Machine-learning estimates, not calculations

surrogate r2SCAN meta-GGA gives interstitial ruthenium diffusion in ZrO₂ (P2₁/c, No. 14) (monoclinic, charge state +2) a migration barrier of 3.32 eV.